A fitted model's guesses for known or invented materials (not simulated directly):

monoclinic Tl₂Ca₃Br₈ (C2/m) / ML-r2SCAN+rVV10 / hole eff. mass: 2.08 m₀
Sr2AlTl3Zn2S10 (C2/c) / ML-DFT-r2SCAN / hole eff. mass: 1.49 m₀
tetragonal Cs₂(N₃)I (P4/mbm) / ML-r2SCAN+rVV10 / hole eff. mass: 2.66 m₀
rhombohedral LiTl₂AsBr₆ (R3̄) / ML-r2SCAN+rVV10 / hole eff. mass: 1.63 m₀
orthorhombic LiEr(CN₂)₂ (Pbcn) / ML-DFT-r2SCAN / hole eff. mass: 1.50 m₀
orthorhombic YV₃O₉ (C222₁) / an ML model of a calculation of effective masses (r2SCAN on HSE06's structure, without spin-orbit coupling) / average hole effective mass: 6.4 m₀
monoclinic Rb₂NiTiS₄ (Pm) / ML-r2SCAN+rVV10 / hole eff. mass: 1.92 m₀
triclinic Sb₄H₈C₁₂S₃O₁₃ (P1̄) / ML-r2SCAN+rVV10 / hole eff. mass: 4.2 m₀